Machine-learning estimates, not calculations

compound & theory & remark & work of separation [J/m²] \\
\hline
Cmcm ZrSi (010) deposited on P4/nmm LaSF (001) & ML-r2SCAN+rVV10 & this method failed a lab check: work of separation & 0.57 \\